A fitted model's guesses for possibly hypothetical materials.

CsKSiTeSeS (Pm) by ML-r²SCAN+rVV10 shifted to the HSE06 gap => Abbe no. 14.9
ordered Na0.75Cs0.25H (Cmmm, #65) by ML-r²SCAN shifted to the HSE06 gap => Abbe no. 18.5